Machine-learning estimates for materials that may not exist (not simulated directly).

When Co4FeGa3 (space group R-3m) is calculated with ML-PBEsol, the resistivity ρ at 300 K is 18 μΩ cm.
We ran ML-r²SCAN+rVV10 with HSE06 band edges on BaCu2S2(100)/tetragonal GeO2(110) and found that its valence band offset Ev(BaCu2S2) − Ev(GeO2) is 3.2 eV.
When F7SnY (space group I4/m) is calculated with ML-r2SCAN, the r2SCAN high-frequency relative permittivity is 2.2.
We ran ML-r2SCAN on F4Fr2Pb (space group Pbam) and found that its me* is 0.8 m_0.